A fitted model's guesses for known or invented materials (not simulated directly)

We ran ML-r²SCAN on Cu2 O8 Zr3 (C2/m, No. 12) and found that its modulus of elasticity in shear is 50 GPa. When amorphous (Zr0.51Ti0.35Hf0.14)O2 is calculated with ML-r2SCAN+rVV10 (remark: a learned potential made the glass), the ΔE_form is -3.56 eV atom⁻¹. When C2H6AlBr3Te (Pbcm) is calculated with ML-HSE, the predicted energy band gap is 4.72 eV. We ran ML-r2SCAN+rVV10 on ML ZrS2 supported on Ir (100) and found that its unrelaxed interfacial cleavage energy is 2.34 J/m^2. We ran ML-r²SCAN on Mg10Zn10Ge2Si18AsN39 (P1) and found that its predicted energy band gap is 2.84 eV. When Bi1 Mg2 O6 V1 (Pnma, No. 62) is calculated with ML-r²SCAN, the ε∞ is 3.81. When a-Y2O3/SiGe3 is calculated with ML-r2SCAN with hybrid band edges (remark: a learned potential made the glass; this method failed a lab check), the CBO (barrier for electrons) is 2.12 eV. We ran ML-r²SCAN on Mo3 Se6 Te4 Zr1 (I41/a, No. 88) (at a temperature of 300 K) and found that its lattice thermal conductivity without isotope scattering is 4.5 W/m·K. We ran ML-r2SCAN with HSE06 band edges on a Ti3Ga/4H-SiC (000-1) stack (remark: this method failed a lab check) and found that its n-type Schottky barrier height is 0.67 eV. We ran ML-r²SCAN on Am1 Ba1 Ca1 F8 (P-1, No. 2) (at a temperature of 300 K) and found that its lattice thermal conductivity without isotope scattering is 1.23 W/m·K. We ran an ML model of a dielectric-dependent hybrid with spin–orbit coupling on the interface of LaGaO3 with SrHfO3, strained to Ba0.5Pb0.5ZrO3 (001) (remark: this method failed a lab check) and found that its ΔEc (SrHfO3 relative to LaGaO3) is 0.86 eV. We ran ML-r²SCAN on As2 Ga7 Rh9 Sr8 (3-2-12) (P-3, No. 147) and found that its γ_surf is 0.95 J/m^2. We ran ML-r²SCAN on Ba3 Bi14 Cl3 O45 Ta9 (001) (P21/m, No. 11) (from the bulk band edges) and found that its E_vac − E_VBM is 6.32 eV. When an isolated Ru solute atom in metallic rhodium (Rh) is calculated with ML-r²SCAN, the solution energy relative to the elemental solute is 0.11 eV. We ran ML-r²SCAN on Y dissolved in Pt at 900 K and found that its GB segregation free energy is -0.66 eV. We ran ML-r²SCAN on Ag1 As3 Li2 O6 Se3 (C2/m, No. 12) and found that its formation energy per atom is -1.11 eV atom⁻¹. We ran ML-r²SCAN on Pd/Ir site exchange in Ca2 Ir7 Pd2 Sr1 (R-3m, No. 166) (charge: 0) and found that its E_f (close antisite pair) is -0.03 eV. We ran ML-r2SCAN+rVV10 on ML HfS2 supported on VN (100) and found that its unrelaxed interfacial cleavage energy is 0.75 J/m^2. When C9H8ClAgO3 (P-1, No. 2) is calculated with ML-r2SCAN+rVV10, the predicted energy band gap is 2.93 eV. When Mo1 O8 Y2 Zr1 (P21/m, No. 11) is calculated with ML-r²SCAN, the r2SCAN-calculated ε_inf is 4.69. We ran ML-r2SCAN+rVV10 on tetragonal TiSb2 (112) deposited on orthorhombic BaZnF4 (010) (remark: this method failed a lab check) and found that its separation work is 0.53 J/m^2. We ran ML-r2SCAN+rVV10 with HSE06 band edges on P6/mmm NbAu2(10-10) on P63/m Si3N4(10-10) (remark: this method failed a lab check) and found that its n-type Schottky barrier height is 3.48 eV. When the interface of Ba0.5Pb0.5Ti0.75Ge0.25O3 with CaSnO3, strained to SrTiO3 (001) is calculated with an ML model of a dielectric-dependent hybrid with spin–orbit coupling (remark: this method failed a lab check), the ΔEv (Ba0.5Pb0.5Ti0.75Ge0.25O3 relative to CaSnO3) is 1.71 eV. When ZrHf6TiN10 (Cm) is calculated with ML-r²SCAN, the modulus of elasticity in shear is 131 GPa. We ran ML-r2SCAN+rVV10 on a neutral missing sulfur atom in Ga1 S3 Si1 Y5 (Cm, No. 8) (sulfur chemical potential at its upper limit) and found that its defect formation energy is 5.11 eV. When Cu2 O9 Ti4 (P-1, No. 2) is calculated with ML-r2SCAN+U, the hole mass is 9.2 mₑ. We ran ML-r2SCAN+rVV10 on Cu3 N3 Nb2 S1 (P1, No. 1) and found that its bulk elastic modulus is 168 GPa. We ran ML-HSEsol on Mg3Al3C5N7 (R-3m) and found that its predicted energy band gap is 2.81 eV. When crystalline NbTaN2 on amorphous ZrO2 is calculated with ML-r²SCAN (remark: a learned potential made the glass), the work of separation with slabs frozen at the interface geometry is 2.14 J/m^2. When La3Tc deposited on a-HfO2 is calculated with ML-r²SCAN (remark: a learned potential made the glass), the work of separation with slabs frozen at the interface geometry is 2.92 J/m^2. We ran ML-r2SCAN+rVV10 with HSE06 band edges on Pnma Ru2Si(001) on Fd-3m Mg2GeO4(110) (remark: this method failed a lab check) and found that its n-type Schottky barrier height is 1.60 eV. When amorphous Ge-Si-Y-O (cation ratio Ge:Si:Y = 57:35:8) is calculated with ML-r2SCAN+rVV10 (remark: a learned potential made the glass), the elastic modulus (E) is 55 GPa.